Within ML-DFT (r2SCAN), Mn6SnO8 (Fm-3m) (for T = 300 K) is found to have an isotopically pure lattice thermal conductivity of 5.3 W/(m K).